* Au3 Ti2 (I4/mmm): ML-r2SCAN predicted bandgap 0.00 eV
* Er3Si5 contact to ZnO (10-10): ML-r2SCAN with HSE06 band edges (remark: this method failed a lab check; 4f levels left out) n-type barrier height -0.40 eV
* WB contact to 6H-SiC (0001): ML-r2SCAN interfacial energy 2.39 J/m^2
* Fm-3m YN (100)/P6_3/mmc MoSe2 (0001), fit 2: ML-r2SCAN+rVV10 with HSE06 band edges band offset VBM(YN) − VBM(MoSe2) 0.72 eV
* Rh (001) coating on Al-terminated LiAlO2 (101): ML-r2SCAN+rVV10 with HSE06 band edges n-type barrier height 3.53 eV
* Ag1 Cu2 Y1 (Pmm2): ML-r2SCAN predicted bandgap 0.00 eV
* Hg3 I2 S2 (Imma): ML-r2SCAN+rVV10 (remark: without LO-TO splitting) maximum zone-center phonon frequency (no LO-TO splitting) 341 cm-1
* Ca2ZnP2 (P63/mmc), interstitial P: ML-HSE06 (remark: further charges may be stable) (+/0) defect level above the top of the valence band 0.27 eV